Neither calculated nor measured, every value below is a machine-learned model's estimate of what the named method would find. Some random noise has been added.

Evaluating the interfacial work of separation for a layer of TiN(001) on a substrate of HfSi(111) with B at 4.1 atoms per nm² sandwiched between them (remark: this method has passed no lab check, and failed one on pairs that react) with ML-estimated r²SCAN+rVV10 gives 2.1 J/m².
For reference, the ML-estimated HSE06 sequential binding energy (energy with which the preformed neutral cluster holds one further neutral interstitial) for a complex of one vacancy and two N on adjoining lattice sites in silicon-I after capturing the Zr interstitial is about 3.2 eV.
The E_b (neutral defects, energy released on pairing) obtained with ML-estimated HSE06 for F on Si's site next to Se on Ge's site in zinc-blende SiGe (F-43m, an ordered alloy) is about 2.4 eV.
The work of adhesion (energy per area to part the interface into relaxed surfaces, leaving the impurity where the energy is lower) for Au(111) on W2C(111) with F at a dose of 1.0e15 cm^-2 between them (remark: not checked against measurements), according to ML-estimated r²SCAN, is 0.2 J/m².
Note that the ML-estimated HSE06 association energy (neutral pair from neutral constituents, energy cost of separating the pair) for the Ge$_{Si}$–Cr$_{i}$ pair in β-silicon nitride is 0.7 eV.
Result for the Sc3Si5/SiGe(110) heterointerface hosting the Au interstitial (remark: an idealized interface), ML-estimated r²SCAN level, segregation energy (final minus initial energy as the dopant leaves the semiconductor interior for the best interface site): about -3.1 eV.
The table lists the ML-estimated HSE06 incremental interstitial binding energy for interstitial Li trapped by a vacant site bordered by four Al in substitutional positions in diamond-cubic germanium (Fd-3m, No. 227) (remark: all defects neutral) as 1.4 eV.
Evaluating the interfacial segregation energy (energy at the preferred interface site, taking the semiconductor interior as zero) for the vanadium interstitial where Cr meets Ge(001) (remark: an idealized interface) with ML-estimated r²SCAN gives about -3.9 eV.
At the ML-estimated HSE06 level, the E_b (neutral defects, > 0 is attractive) for a Cl_Se-Bi_Se pair in 2H-WSe2 is 1.3 eV.
